amorphous Fe44Ni49P7 | ML-r²SCAN (remark: a learned potential made the glass; the modulus is about 15% above a fully relaxed glass's) | elastic modulus 133 GPa
amorphous Hf57La43 oxynitride with 13% N | ML-r²SCAN+rVV10 (remark: a learned potential made the glass) | elastic modulus 109 GPa
Fe0.66B0.24Si0.1 amorphous alloy | ML-r²SCAN (remark: a learned potential made the glass; the modulus is about 15% above a fully relaxed glass's) | elastic modulus 192 GPa
a-Al0.7Nb0.17Zn0.07Si0.06O1.67 | ML-r²SCAN+rVV10 (remark: a learned potential made the glass) | elastic modulus 133 GPa
amorphous Hf62Ge22B16 oxide | ML-r²SCAN+rVV10 (remark: a learned potential made the glass) | elastic modulus 113 GPa
a-Cu0.4H0.32Ti0.28 (2.618 g/cm3) | ML-r²SCAN+rVV10 (remark: a learned potential made the glass) | elastic modulus 174 GPa
a-SiNH (atomic ratio Si:N:H = 67:14:19, 2.312 g/cm3) | ML-r²SCAN+rVV10 (remark: a learned potential made the glass) | elastic modulus 107 GPa
amorphous Al81W19 oxynitride with 48% N | ML-r²SCAN+rVV10 (remark: a learned potential made the glass) | elastic modulus 173 GPa
a-Hf0.73P0.14Al0.13O2 | ML-r²SCAN+rVV10 (remark: a learned potential made the glass) | elastic modulus 129 GPa
a-Ge0.56Si0.44 | ML-r²SCAN (remark: a learned potential made the glass; the modulus is about 15% above a fully relaxed glass's) | elastic modulus 96 GPa
Ti0.44Ta0.4B0.16 amorphous alloy | ML-r²SCAN (remark: a learned potential made the glass; the modulus is about 15% above a fully relaxed glass's) | elastic modulus 132 GPa
Fe0.48B0.21Hf0.16Co0.15 amorphous alloy | ML-r²SCAN (remark: a learned potential made the glass; the modulus is about 15% above a fully relaxed glass's) | elastic modulus 160 GPa
amorphous silicon boron oxynitride (Si0.68B0.32O1.099N0.494) | ML-r²SCAN+rVV10 (remark: a learned potential made the glass) | elastic modulus 91 GPa
a-B0.78Sr0.22Ox | ML-r²SCAN+rVV10 (remark: a learned potential made the glass) | elastic modulus 49.9 GPa
amorphous Ta66La21Hf9Bi4 oxide | ML-r²SCAN+rVV10 (remark: a learned potential made the glass) | elastic modulus 90 GPa
a-S0.68As0.32 | ML-r²SCAN+rVV10 (remark: a learned potential made the glass) | elastic modulus 12.9 GPa
Ti0.72B0.17Si0.11 amorphous alloy | ML-r²SCAN (remark: a learned potential made the glass; the modulus is about 15% above a fully relaxed glass's) | elastic modulus 140 GPa
a-Sn0.48Te0.37Sb0.15 | ML-r²SCAN+rVV10 (remark: a learned potential made the glass) | elastic modulus 29.7 GPa
amorphous Al71Li20Ti9 oxide | ML-r²SCAN+rVV10 (remark: a learned potential made the glass) | elastic modulus 133 GPa
amorphous Al46In26Zn23Sb5 oxide | ML-r²SCAN+rVV10 (remark: a learned potential made the glass) | elastic modulus 119 GPa
a-Hf0.4Al0.28La0.24Zr0.08O1.74 | ML-r²SCAN+rVV10 (remark: a learned potential made the glass) | elastic modulus 122 GPa
a-GeCH (atomic ratio Ge:C:H = 82:12:6, 2.336 g/cm3) | ML-r²SCAN+rVV10 (remark: a learned potential made the glass) | elastic modulus 106 GPa
amorphous hafnium yttrium oxynitride (Hf0.72Y0.28O0.744N0.744) | ML-r²SCAN+rVV10 (remark: a learned potential made the glass) | elastic modulus 143 GPa
a-Al0.41Sn0.29Ti0.18Ga0.12O1.73 | ML-r²SCAN+rVV10 (remark: a learned potential made the glass) | elastic modulus 140 GPa